Neural-network predictions (not calculations).

ML-r2SCAN+rVV10 with HSE06 band edges run on cesium cobalt selenide (Cs7Co4Se8) in C2/c, Se-on-Cs antisite (SeCs) (remark: further charges may be stable) finished: (+/0) donor level above the valence band = 0.56 eV
ML-r²SCAN run on Ta8Al3Ga4B3C4 in C2/m finished: bulk modulus B0 = 195 GPa
ML-r2SCAN+rVV10 run on Sb(0001)/Mo-ended Mo2B(001) (CuAl2 type) interface (remark: this method failed a lab check) finished: separation work = 2.26 J/m^2
ML-r2SCAN+rVV10 run on Nb2IBrO4 in Immm finished: hole effective mass = 0.81 m_e
ML-r2SCAN with HSE06 band edges run on lanthanum copper oxide (LaCuO2) in R-3m, Cu-on-La antisite (CuLa) (remark: further charges may be stable) finished: (0/−) acceptor level above the valence band = 1.30 eV
ML-r2SCAN+rVV10 run on stack of two LiZr2O4(OH) monolayers (remark: this method failed a lab check) finished: work of adhesion (Wad) = 0.477 J/m^2
ML-HSE06 + SOC run on Al0.375Ga0.625As0.4375Sb0.5625/CdTe0.1875S0.8125 on Al0.5Ga0.5Sb(001) (remark: this method failed a lab check) finished: valence band discontinuity ΔEv (positive if higher in Al0.375Ga0.625As0.4375Sb0.5625) = 1.11 eV
ML-DD-RSH-CAM run on ZnB2Te4 in I-4, Te-on-Zn antisite (TeZn) (remark: further charges may be stable) finished: (+/0) donor level above the valence band = 0.43 eV